Estimates for ideal, clean interfaces

| compound | functional | remark | W_sep [J m⁻²] |
|---|---|---|---|
| orthorhombic BeSiN2(010)/orthorhombic Sr2Ge(100) | estimated r²SCAN+rVV10 | - | 1.45 |
| I4/mmm NbGa3(001) on C2/m Nb6C5(021) | estimated r²SCAN+rVV10 | - | 3.26 |
| orthorhombic ZrPtGe(100)/tetragonal Cu2CdSnS4(001) | estimated r²SCAN+rVV10 | this method failed a lab check: work of separation | 2.77 |
| cubic SrHg(100)/cubic YB6(110) | estimated r²SCAN+rVV10 | - | 2.65 |
| cubic ScAs(100)/tetragonal Ta2B(001) | estimated r²SCAN+rVV10 | - | 2.52 |
| B2 VTc(110)/tetragonal PbClF(001) | estimated r²SCAN+rVV10 | this method failed a lab check: work of separation | 1.08 |
| orthorhombic Nb5B6(010)/tetragonal InGaP2(112) [zincblende (110)] | estimated r²SCAN+rVV10 | this method failed a lab check: work of separation | 3.05 |
| F-43m InAs(110) on P31c Ge3N4(10-10) | estimated r²SCAN+rVV10 | - | 1.53 |